Neural-network predictions for known or invented materials.

[ML-HSE06] MgCrRhS4 (Imma): ion-clamped dielectric constant = 7.53
[ML-r²SCAN] Fe–Ta–B–C glass (64 at.% Fe, 15 at.% Ta, 13 at.% B and 8 at.% C) (remark: a learned potential made the glass): per-atom formation energy = 0.08 eV per atom
[ML-r²SCAN] Co–Zr–Fe glass (59 at.% Co, 22 at.% Zr and 19 at.% Fe) (remark: a learned potential made the glass): per-atom formation energy = -0.04 eV per atom
[ML-r²SCAN] EuInC (P4/nmm), neutral C vacancy, C-rich: E_form = 1.17 eV